Predictions of a model fitted to DFT for known or invented materials (not simulated directly)

We ran ML-r2SCAN+rVV10, against HSE06's band edges on the point defect Ir_i in cadmium antimonide CdSb2 (I4122) and found that its trap depth of the deepest defect level, relative to the nearest band edge is 0.122 eV. We ran ML-r2SCAN meta-GGA on the silver strontium fluoride Ag6SrF8 (R-3) and found that its DOS-weighted average phonon frequency ωav is 154 cm-1. We ran ML-r2SCAN meta-GGA on La2RuGa6 (Fm-3m) and found that its average interband ε₂ between 800 and 2500 nm is 30.1. We ran ML-r2SCAN meta-GGA on LaScSi2O7 (C2) and found that its largest energy harvesting figure of merit e31,f²/ε is 9.46 GPa.